Neural-network predictions for real and hypothetical materials:

Compound	Symmetry	Theory	Result
Ba4Bi9O19F5	Pnma	ML-r²SCAN	high-frequency dielectric constant 5.04
cubic Pd3Al2Fe3O12	No. 230	ML-HSE06, on the structure from r2SCAN+U	high-frequency dielectric constant 6.54
rhombohedral WMnMg2O6	No. 146	ML-r2SCAN0	high-frequency dielectric constant 4.00
rhombohedral LuSr2SbO6	No. 148	ML-HSE06, on the structure from r2SCAN+rVV10	electronic contribution to the relative permittivity at the HSE06 level 3.60
trigonal Sc2S2Se	No. 156	ML-HSE06	high-frequency dielectric constant 6.95
cubic NaClO4	No. 216	ML-HSE06	high-frequency dielectric constant 1.93
tetragonal MnBaSbF	No. 129	ML-r2SCAN and r2SCAN+rVV10	high-frequency dielectric constant 7.07
monoclinic TaMnLaBaO6	No. 7	ML-HSE06	high-frequency dielectric constant 4.32
cubic Sc5LiS8	No. 216	ML-HSE06	high-frequency dielectric constant 5.51
Y12Ge5S28	P1	ML-HSE06	high-frequency dielectric constant 6.47
tetragonal BiAgF4	No. 123	ML-HSE06	high-frequency dielectric constant 3.01
orthorhombic TaInO4	No. 30	ML-r²SCAN	high-frequency dielectric constant 4.55
orthorhombic Ga3Gd4La13O28	No. 61	ML-HSE06	high-frequency dielectric constant 4.34
tetragonal SnMgTl2Se4	No. 121	ML-r²SCAN	high-frequency dielectric constant ε∞ (r2SCAN) 7.92
orthorhombic Al3Mg6La3Te5O30	No. 44	ML-HSE06	high-frequency dielectric constant 3.41
Ba7ZrGeSb4S4	P21	ML-r2SCAN and r2SCAN+rVV10	high-frequency dielectric constant 7.76